Machine-learning estimates, not calculations

| Crystal | Functional | Remark | Result |
|---|---|---|---|
| Re(0001) on TaSi$_2$(11$\bar{2}$1) | ML-predicted r2SCAN+rVV10 | this method has passed no lab check, and failed one on pairs that react | separation work 4.8 J/m² |
| Y$_4$C$_5$(010) [Pbam] on LaTaO$_4$(011) [P2$_1$/c] | ML-predicted r2SCAN+rVV10 | this method failed a lab check: work of separation | ideal work of separation (W$_{sep}$) 1.61 J/m² |
| Ce(001) on CoSi(001) | ML-predicted r2SCAN+rVV10 | this method has passed no lab check, and failed one on pairs that react | separation work 3.48 J/m² |
| TiAl(110) [P4/mmm] on CsCl(110) [Pm$\bar{3}$m] | ML-predicted r2SCAN+rVV10 | this method failed a lab check: work of separation | ideal work of separation (W$_{sep}$) 0.44 J/m² |
| Fd-3m LuRh2(110) on R-3m B6P(10-11) | ML-predicted r2SCAN+rVV10 | this method failed a lab check: work of separation | ideal work of separation (W$_{sep}$) 4.57 J/m² |
| Fddd TiGe2(010) on Pnnm In4Te3(010) | ML-predicted r2SCAN+rVV10 | this method failed a lab check: work of separation | ideal work of separation (W$_{sep}$) 0.69 J/m² |
| TaGe$_2$(10$\bar{1}$0) [P6$_2$22] on ZrS(001) [P4/nmm] | ML-predicted r2SCAN+rVV10 | - | ideal work of separation (W$_{sep}$) 1.42 J/m² |
| Sr$_4$P$_2$O(001) [I4/mmm] on KI(110) [Fm$\bar{3}$m] | ML-predicted r2SCAN+rVV10 | - | ideal work of separation (W$_{sep}$) 0.39 J/m² |
| P6/mmm YCu5(11-21) on P63mc CdSe(10-10) | ML-predicted r2SCAN+rVV10 | this method failed a lab check: work of separation | ideal work of separation (W$_{sep}$) 1.43 J/m² |
| V$_2$B$_3$(111) [Cmcm] on Co(10$\bar{1}$0) [P6$_3$/mmc] | ML-predicted r2SCAN+rVV10 | - | ideal work of separation (W$_{sep}$) 3.9 J/m² |
| P-3m1 NiTe2(0001) on Fm-3m Pt(111) | ML-predicted r2SCAN+rVV10 | - | ideal work of separation (W$_{sep}$) 2.17 J/m² |
| NbRh$_3$(100) [Pm$\bar{3}$m] on Sm$_2$O$_2$S(01$\bar{1}$1) [P$\bar{3}$m1] | ML-predicted r2SCAN+rVV10 | this method failed a lab check: work of separation | ideal work of separation (W$_{sep}$) 2.11 J/m² |
| Au(110) [Fm$\bar{3}$m] on GeSe(100) [Pnma] | ML-predicted r2SCAN+rVV10 | this method failed a lab check: work of separation | ideal work of separation (W$_{sep}$) 1.1 J/m² |
| Hf(0001) on AlF$_3$(01$\bar{1}$2) | ML-predicted r2SCAN+rVV10 | this method failed a lab check: a work of adhesion's change between two substrates | separation work 1.06 J/m² |
| PtCoO$_2$(0001) [R$\bar{3}$m] on Bi(01$\bar{1}$2) [R$\bar{3}$m] | ML-predicted r2SCAN+rVV10 | - | ideal work of separation (W$_{sep}$) 3.48 J/m² |
| CaMg$_2$As$_2$(0001) [P$\bar{3}$m1] on GeTe(111) [Fm$\bar{3}$m] | ML-predicted r2SCAN+rVV10 | - | ideal work of separation (W$_{sep}$) 0.74 J/m² |
| Ta$_2$C(01$\bar{1}$1) [P$\bar{3}$m1] on Li(110) [Im$\bar{3}$m] | ML-predicted r2SCAN+rVV10 | - | ideal work of separation (W$_{sep}$) 2.15 J/m² |
| Pd$_3$Sn(111) [Pm$\bar{3}$m] on YMg(111) [Pm$\bar{3}$m] | ML-predicted r2SCAN+rVV10 | - | ideal work of separation (W$_{sep}$) 3.26 J/m² |
| Ti$_9$Se$_2$(100) [Pbam] on Rh$_2$P(111) [Fm$\bar{3}$m] | ML-predicted r2SCAN+rVV10 | - | ideal work of separation (W$_{sep}$) 4.05 J/m² |
| Pnma CaSnO3(010) on R-3m LiCoO2(10-14) | ML-predicted r2SCAN+rVV10 | - | ideal work of separation (W$_{sep}$) 2.2 J/m² |
| Ba$_2$PCl(0001) [R$\bar{3}$m] on Te$_2$O$_5$(100) [P2$_1$] | ML-predicted r2SCAN+rVV10 | - | ideal work of separation (W$_{sep}$) 1.18 J/m² |
| Re(0001) [P6$_3$/mmc] on Ba$_2$MgWO$_6$(111) [Fm$\bar{3}$m] | ML-predicted r2SCAN+rVV10 | this method failed a lab check: work of separation | ideal work of separation (W$_{sep}$) 1.56 J/m² |
| Sm$_2$O$_2$Te(101) [I4/mmm] on Th$_3$N$_4$(0001) [R$\bar{3}$m] | ML-predicted r2SCAN+rVV10 | - | ideal work of separation (W$_{sep}$) 1.16 J/m² |
| Pm-3m HoTl(110) on Fm-3m Cu(111) | ML-predicted r2SCAN+rVV10 | - | ideal work of separation (W$_{sep}$) 2.59 J/m² |